| formula | theory | E_v(film) - E_v(substrate) [eV] |
|---|---|---|
| Bi2O2Te(112)/NaBr(100) | ML-r²SCAN+rVV10 with HSE06 band edges | 2.35 |
| TlBr(110)/hexagonal CdS(11-20) | ML-r²SCAN+rVV10 with HSE06 band edges | 0.14 |
| Bi2Se3O10(11-1)/cubic CdS(110) | ML-r²SCAN+rVV10 with HSE06 band edges | -1.48 |
| P21/c XeF4(100) on P-4m2 AlInAs2(100) [zincblende (110)] | ML-r²SCAN+rVV10 with HSE06 band edges | -2.15 |
| P63/m Sr3GaN3(0001) on P63/mmc WS2(0001) | ML-r²SCAN+rVV10 with HSE06 band edges | 0.57 |
| Si3Ge(112) [diamond structure (110)]/tetragonal HfO2(001) | ML-r²SCAN+rVV10 with HSE06 band edges | 4.61 |
| Sb2Te2Se(0001)/InP(110) | ML-r²SCAN+rVV10 with HSE06 band edges | 0.46 |
| Pbcm CaNb2O4(010) on F-43m CdTe(110) | ML-r²SCAN+rVV10 with HSE06 band edges | 1.29 |
| K2HgO2(001)/SnF4(001), fit 2 | ML-r²SCAN+rVV10 with HSE06 band edges | 4.59 |
| Rb2PtCl6(110)/La2Si2O7(011) | ML-r²SCAN+rVV10 with HSE06 band edges | -1.35 |
| Ca3V2O8(11-2)/AgInO2(01-12) | ML-r²SCAN+rVV10 with HSE06 band edges | -1.64 |
| I-43d Bi4Ge3O12(100) on Fm-3m MgS(100) | ML-r²SCAN+rVV10 with HSE06 band edges | -1.32 |